This document contains no calculations or measurements, only machine-learned estimates of what each named method would give. Some random noise has been added.

The estimated r2SCAN functional places the interface segregation energy (lowest-energy interface site minus semiconductor bulk site) for the Pd interstitial at the junction of Lu5Si3 and Si(001) (remark: an idealized interface) at -2.1 eV.
Within estimated r2SCAN, the solute segregation energy (energy with the dopant at its preferred interface site less that with it in the semiconductor) for an interstitial Ti atom sitting between the TaN (rock salt) film and the Si(111) surface (remark: an idealized interface) comes to -2.1 eV.
The estimated r2SCAN result for the dopant segregation energy (best interface site relative to the semiconductor interior, negative if the interface is preferred) of an interstitial Al atom at the interface that Si(111) forms with Zr (remark: an idealized interface) is -2.9 eV.
In the estimated r2SCAN description of interstitial Ag at the interface of AuGa (relaxed from COD 9008926) on SiGe(110) (remark: an idealized interface), the best-site segregation energy is -3.0 eV.
The estimated r2SCAN prediction for the energy of segregation (dopant at the optimal interface site minus dopant in the semiconductor) of Sb on the Ge sublattice at the interface that Ge(111) forms with Lu3Si5 (AlB2 type with ordered vacancies) (remark: an idealized interface) is -1.25 eV.
The bulk-to-interface segregation energy for Mg substituting for Si at the interface between RuO2 and Si(110) (remark: an idealized interface), according to estimated r2SCAN, is about -2.3 eV.
System: substitutional Ga on the Si site at an interface site in the NbPtSi/Si(001) stack (remark: an idealized interface); functional: estimated r2SCAN; bulk-to-interface segregation energy: -0.8 eV.
According to estimated r2SCAN, the minimum segregation energy (interface minus semiconductor interior, at the most favourable site) for a substitutional P atom at the plane of contact between SrGe (relaxed from COD 2311053) and Si(110) (remark: an idealized interface) equals about -1.54 eV.
The estimated r2SCAN segregation energy (final minus initial energy as the dopant leaves the semiconductor interior for the best interface site) for interstitial F at the boundary between Si(110) and a film of Ti (remark: an idealized interface) is about -1.21 eV.
The table lists the estimated r2SCAN segregation energy (minimum dopant energy over interface sites minus its energy within the semiconductor) for the Mg-on-Si substitution placed at the Pt2Ga3-on-Si(111) interface (remark: an idealized interface) as -3.5 eV.
The estimated r2SCAN result for the interface segregation energy (referenced to the dopant inside the semiconductor, negative if the best interface site attracts it) of the amorphous Zr0.9Al0.1O1.95/Si(001) heterointerface hosting Zn on a host lattice site (remark: an idealized interface; a learned potential made the glass) is 0.06 eV.
Within estimated r2SCAN, the energy of segregation (dopant at the optimal interface site minus dopant in the semiconductor) for B on the Si sublattice at the boundary between Si(001) and a film of amorphous HfSiO4 (remark: an idealized interface; a learned potential made the glass) comes to -0.7 eV.
If estimated r2SCAN is used for interstitial Li at the interface that SiGe(110) forms with ErSb (rock salt) (remark: an idealized interface), the resulting segregation energy (dopant energy at the best interface site minus that inside the semiconductor) is about -1.0 eV.
